{"compound": "MnCo3S4", "space_group": "P-43m, #215", "method": "ML-r2SCAN+U and PBEsol+U", "effective e_33 along the optimum direction [C m⁻²]": 0.28}
{"compound": "MgInGaS4", "space_group": "I-4", "method": "ML-r2SCAN+rVV10 and r2SCAN", "effective e_33 along the optimum direction [C m⁻²]": 0.30}
{"compound": "K3O3Br", "space_group": "I4cm, #108", "method": "ML-r²SCAN", "effective e_33 along the optimum direction [C m⁻²]": 0.19}
{"compound": "Ca3Sc3Y5O15", "space_group": "P63mc, #186", "method": "ML-r²SCAN", "effective e_33 along the optimum direction [C m⁻²]": 0.19}
{"compound": "WSrSiN4", "space_group": "Pca21, #29", "method": "ML-r²SCAN", "effective e_33 along the optimum direction [C m⁻²]": 0.87}
{"compound": "Sn5O9", "space_group": "P1, #1", "method": "ML-r2SCAN+U and HSE06", "effective e_33 along the optimum direction [C m⁻²]": 0.87}
{"compound": "Pt2CaS3", "space_group": "P41212, #92", "method": "ML-r²SCAN", "effective e_33 along the optimum direction [C m⁻²]": 0.00}
{"compound": "OS", "space_group": "P212121, #19", "method": "ML-r2SCAN+rVV10 and r2SCAN", "effective e_33 along the optimum direction [C m⁻²]": 0.03}
{"compound": "magnesium silicon nitride", "space_group": "I-42d, #122", "method": "ML-r²SCAN", "effective e_33 along the optimum direction [C m⁻²]": 0.90}
{"compound": "CsScGeSe4", "space_group": "I-4", "method": "ML-r²SCAN", "effective e_33 along the optimum direction [C m⁻²]": 0.10}
{"compound": "Ag4SiSe4", "space_group": "Cm", "method": "ML-r2SCAN+U and PBEsol+U", "effective e_33 along the optimum direction [C m⁻²]": 0.59}
{"compound": "Bi4O5S", "space_group": "Cm", "method": "ML-r2SCAN+rVV10 and r2SCAN", "effective e_33 along the optimum direction [C m⁻²]": 2.20}